Surrogate-model predictions

| crystal | functional | remark | work of separation [J/m²] |
|---|---|---|---|
| P4/mmm TaRu(110) on P-6m2 MoP(0001) | ML-r²SCAN+rVV10 | - | 5.5 |
| fluorite-type DyH2(110) on a monoclinic BaBiO3(10-1) substrate | ML-r²SCAN+rVV10 | this method failed a lab check: work of separation | 2.83 |